Predictions of a model fitted to DFT for possibly hypothetical materials

Task: estimate the ML-r2SCAN with HSE06 band edges result for a Mg-site vacancy (V$_{\mathrm{Mg}}$) in SrMg$_{30}$ZnO$_{32}$ (P4/mmm) (in the growth environment that most promotes this defect) (remark: further charges may be stable).
Answer: formation energy with the Fermi level at midgap -0.05 eV

Q: What does ML-r2SCAN with HSE06 band edges give for Ni2B on AlP(001) (remark: this method failed a lab check)?
A: The E$_c$ − E$_F$ at the interface is 0.78 eV.

Q: What does ML-DFT-r2SCAN give for Cd$_2$YS (R$\bar{3}$m)?
A: The estimated electronic band gap is 0.00 eV.

Q: What does ML-DFT-r2SCAN give for the (100) surface of CdZnO2 (Pna21)?
A: The E$_{vac}$ − E$_{VBM}$ is 5.74 eV.